compound & symmetry & system & functional & remark & defect formation energy at the valence band maximum (q = -1) [eV] \\
\hline
lithiowodginite (LiTa3O8) & - & W_Ta, in the growth environment that most promotes this defect & ML-r2SCAN with HSE06 band edges & further charges may be stable & 5.13 \\
CaGa2As2 & R-3m, no. 166 & O_As, in the growth environment that most promotes this defect & ML-r2SCAN with HSE06 band edges & further charges may be stable & 1.86 \\